Output of a DFT surrogate for possibly hypothetical materials.

Task: estimate the ML-r2SCAN+rVV10 result for AgGaSnTe4 [I-4] (remark: without LO-TO splitting).
Answer: maximum zone-center phonon frequency (no LO-TO splitting) 209 cm⁻¹

Task: estimate the ML-r2SCAN+rVV10 result for zirconium molybdate (ZrMo2O8) [Cmc2_1] (remark: without LO-TO splitting).
Answer: maximum zone-center phonon frequency (no LO-TO splitting) 1018 cm⁻¹

Task: estimate the ML-r2SCAN result for zinc metatitanate (ZnTiO3) [Cmc2_1] (remark: without LO-TO splitting).
Answer: maximum zone-center phonon frequency (no LO-TO splitting) 764 cm⁻¹

Task: estimate the ML-r2SCAN result for Pb2(BO3)Br [P321] (remark: without LO-TO splitting).
Answer: maximum zone-center phonon frequency (no LO-TO splitting) 1205 cm⁻¹

Task: estimate the ML-r2SCAN result for Ra3CaSc2Ta2O12 [P4_2/mcm] (remark: without LO-TO splitting).
Answer: maximum zone-center phonon frequency (no LO-TO splitting) 820 cm⁻¹

Task: estimate the ML-PBE0 result for lithium nitrate (LiNO3) [R3c] (remark: without LO-TO splitting).
Answer: maximum zone-center phonon frequency (no LO-TO splitting) 1472 cm⁻¹

Q: What does ML-r2SCAN+rVV10 give for K2NaScP2 [Ibam] (remark: without LO-TO splitting)?
A: The maximum zone-center phonon frequency (no LO-TO splitting) is 344 cm⁻¹.

Task: estimate the ML-r2SCAN result for CeHf3O8 [P1] (remark: without LO-TO splitting).
Answer: maximum zone-center phonon frequency (no LO-TO splitting) 720 cm⁻¹

Task: estimate the ML-r2SCANh result for Gd3GaO6 [P6_3cm] (remark: without LO-TO splitting).
Answer: maximum zone-center phonon frequency (no LO-TO splitting) 682 cm⁻¹

Task: estimate the ML-r2SCAN+U result for LaMnGeO5 [P-1] (remark: without LO-TO splitting).
Answer: maximum zone-center phonon frequency (no LO-TO splitting) 791 cm⁻¹

Task: estimate the ML-r2SCAN+U result for LiSrFeF6 [P2_1/c] (remark: without LO-TO splitting).
Answer: maximum zone-center phonon frequency (no LO-TO splitting) 584 cm⁻¹

Task: estimate the ML-r2SCAN result for NaLi2Sc4AgO8 [P2_1] (remark: without LO-TO splitting).
Answer: maximum zone-center phonon frequency (no LO-TO splitting) 650 cm⁻¹

Task: estimate the ML-r2SCAN+U result for Mg4Zn2Ni2WO11 [P-1] (remark: without LO-TO splitting).
Answer: maximum zone-center phonon frequency (no LO-TO splitting) 747 cm⁻¹

Q: What does ML-r2SCANh give for AlIn2GaAg4Se8 [C2/m] (remark: without LO-TO splitting)?
A: The maximum zone-center phonon frequency (no LO-TO splitting) is 364 cm⁻¹.

Q: What does ML-r2SCAN give for AlCo6SiIr2 [Pmm2] (remark: without LO-TO splitting)?
A: The maximum zone-center phonon frequency (no LO-TO splitting) is 372 cm⁻¹.

Task: estimate the ML-r2SCAN+rVV10 result for K3Ce3NpS8 [Pccn] (remark: without LO-TO splitting).
Answer: maximum zone-center phonon frequency (no LO-TO splitting) 297 cm⁻¹

Q: What does ML-r2SCAN give for CaAl2Si2O8 [P21] (remark: without LO-TO splitting)?
A: The maximum zone-center phonon frequency (no LO-TO splitting) is 1124 cm⁻¹.

Q: What does ML-HSE06 give for KAs3O8 [C2/c] (remark: without LO-TO splitting)?
A: The maximum zone-center phonon frequency (no LO-TO splitting) is 967 cm⁻¹.

Task: estimate the ML-r2SCAN result for Hf4C6N10O5 [P21] (remark: without LO-TO splitting).
Answer: maximum zone-center phonon frequency (no LO-TO splitting) 2294 cm⁻¹

Task: estimate the ML-r2SCAN result for calcium sulfite (CaSO3) [Pnma] (remark: without LO-TO splitting).
Answer: maximum zone-center phonon frequency (no LO-TO splitting) 1010 cm⁻¹

Q: What does ML-r2SCAN give for melilite-type Nd2Be2GeO7 (remark: without LO-TO splitting)?
A: The maximum zone-center phonon frequency (no LO-TO splitting) is 943 cm⁻¹.

Q: What does ML-r2SCAN give for Mg4P6ON12 [I-43m] (remark: without LO-TO splitting)?
A: The maximum zone-center phonon frequency (no LO-TO splitting) is 1137 cm⁻¹.

Q: What does ML-r2SCAN give for Cu2AgN4 [I4_1/a] (remark: without LO-TO splitting)?
A: The maximum zone-center phonon frequency (no LO-TO splitting) is 1638 cm⁻¹.

Q: What does ML-r2SCANh give for Sr7(CN2)3F8 [P2_1/m] (remark: without LO-TO splitting)?
A: The maximum zone-center phonon frequency (no LO-TO splitting) is 2186 cm⁻¹.

Q: What does ML-r2SCAN give for ordered Ba0.5Ca0.5P2S6 [P-3] (remark: without LO-TO splitting)?
A: The maximum zone-center phonon frequency (no LO-TO splitting) is 638 cm⁻¹.

Task: estimate the ML-r2SCAN+rVV10 result for LaLu8Al3N12 [P1] (remark: without LO-TO splitting).
Answer: maximum zone-center phonon frequency (no LO-TO splitting) 743 cm⁻¹

Q: What does ML-r2SCAN give for RbAsSe2 [Fd-3m] (remark: without LO-TO splitting)?
A: The maximum zone-center phonon frequency (no LO-TO splitting) is 222 cm⁻¹.

Task: estimate the ML-r2SCAN result for Al8Hf3N12 [P31m] (remark: without LO-TO splitting).
Answer: maximum zone-center phonon frequency (no LO-TO splitting) 832 cm⁻¹

Task: estimate the ML-r2SCAN result for CsKBi2As4O14 [P1] (remark: without LO-TO splitting).
Answer: maximum zone-center phonon frequency (no LO-TO splitting) 911 cm⁻¹

Q: What does ML-r2SCAN give for Ba4PdO6 [R-3c] (remark: without LO-TO splitting)?
A: The maximum zone-center phonon frequency (no LO-TO splitting) is 495 cm⁻¹.

Task: estimate the ML-r2SCAN result for Sr6Y2ScMoO12 [R-3c] (remark: without LO-TO splitting).
Answer: maximum zone-center phonon frequency (no LO-TO splitting) 611 cm⁻¹

Task: estimate the ML-r2SCAN+U result for Co2Pt2Se7 [Fd-3m] (remark: without LO-TO splitting).
Answer: maximum zone-center phonon frequency (no LO-TO splitting) 271 cm⁻¹